Predictions of a model fitted to DFT (not first-principles results)

Task: estimate the ML-DFT-r2SCAN result for Ba3HgP8 (P21).
Answer: bulk-to-shear modulus ratio 1.81

Task: estimate the ML-DFT-r2SCAN result for CaMn8S16 (C2/m).
Answer: bulk-to-shear modulus ratio 1.64

Task: estimate the ML-DFT-r2SCAN result for Hf4CuOC2 (P-6m2).
Answer: bulk-to-shear modulus ratio 2.03

Task: estimate the ML-DFT-r2SCAN result for K2ZnSnO3 (P213).
Answer: bulk-to-shear modulus ratio 2.16

Task: estimate the ML-r²SCAN+rVV10 result for Zn2Bi14Se21S3 (R-3c).
Answer: bulk-to-shear modulus ratio 2.16

Task: estimate the ML-DFT-r2SCAN result for Ca9InSb2 (P4/mmm).
Answer: bulk-to-shear modulus ratio 1.33

Task: estimate the ML-r²SCAN+U result for KBaCrF6 (P-31c).
Answer: bulk-to-shear modulus ratio 2.74

Q: What does ML-DFT-r2SCAN give for SmScO3 (R-3)?
A: The bulk-to-shear modulus ratio is 2.43.

Task: estimate the ML-DFT-r2SCAN result for Mg5Ti10Cu3As6 (P4/nbm).
Answer: bulk-to-shear modulus ratio 1.67

Q: What does ML-DFT-r2SCAN give for K(HF)(H2PO4) (Pna21)?
A: The bulk-to-shear modulus ratio is 2.14.

Q: What does ML-DFT-r2SCAN give for Li6TlPb3 (P21/m)?
A: The bulk-to-shear modulus ratio is 1.72.

Q: What does ML-DFT-r2SCAN give for Hf2Ru3Au (P4/mmm)?
A: The bulk-to-shear modulus ratio is 2.20.

Task: estimate the ML-DFT-r2SCAN result for Sc8Mg2Cu (C2/m).
Answer: bulk-to-shear modulus ratio 2.06

Q: What does ML-DFT-r2SCAN give for Y6CoAu2 (P-62m)?
A: The bulk-to-shear modulus ratio is 3.83.

Task: estimate the ML-DFT-r2SCAN result for α-samarium metaborate.
Answer: bulk-to-shear modulus ratio 2.43

Q: What does ML-DFT-r2SCAN give for CdZnSn2As4 (I-42m)?
A: The bulk-to-shear modulus ratio is 2.01.

Q: What does ML-r²SCAN+U give for Fr2KCoCl6 (Immm)?
A: The bulk-to-shear modulus ratio is 2.31.

Q: What does ML-DFT-r2SCAN give for Ca2Ru2Ir3Si4 (Fmmm)?
A: The bulk-to-shear modulus ratio is 2.17.

Q: What does ML-DFT-r2SCAN give for Ti4Mn2Ni2Se9 (Cmmm)?
A: The bulk-to-shear modulus ratio is 1.69.

Task: estimate the ML-DFT-r2SCAN result for Y12Al5Zn2Cu8Mo9 (Pmmm).
Answer: bulk-to-shear modulus ratio 2.08

Task: estimate the ML-DFT-r2SCAN result for Mn5Al2Sn (F222).
Answer: bulk-to-shear modulus ratio 1.40

Q: What does ML-DFT-r2SCAN give for Ta5ReSi2 (P-4m2)?
A: The bulk-to-shear modulus ratio is 1.88.

Task: estimate the ML-DFT-r2SCAN result for Al2Hg (I4/mmm).
Answer: bulk-to-shear modulus ratio 4.07

Task: estimate the ML-r²SCAN+rVV10 result for Br2InTe3 (P21/m).
Answer: bulk-to-shear modulus ratio 2.01

Q: What does ML-DFT-r2SCAN give for Ti4V3 (R-3m)?
A: The bulk-to-shear modulus ratio is 3.15.

Task: estimate the ML-DFT-r2SCAN result for La3Al9Cu9Ni6Pd7 (P-62m).
Answer: bulk-to-shear modulus ratio 3.02

Q: What does ML-DFT-r2SCAN give for CaRu2As2 (I4/mmm)?
A: The bulk-to-shear modulus ratio is 1.73.

Q: What does ML-DFT-r2SCAN give for Sc2HfS (Cmcm)?
A: The bulk-to-shear modulus ratio is 1.61.

Task: estimate the ML-DFT-r2SCAN result for Ti2Zn3Al3 (Pmmm).
Answer: bulk-to-shear modulus ratio 1.33

Task: estimate the ML-DFT-r2SCAN result for Si3NiP4 (Pm).
Answer: bulk-to-shear modulus ratio 1.50

Q: What does ML-DFT-r2SCAN give for Rb6SeF12 (R-3)?
A: The bulk-to-shear modulus ratio is 2.81.

Task: estimate the ML-DFT-r2SCAN result for GdAs3N6 (P21/c).
Answer: bulk-to-shear modulus ratio 1.84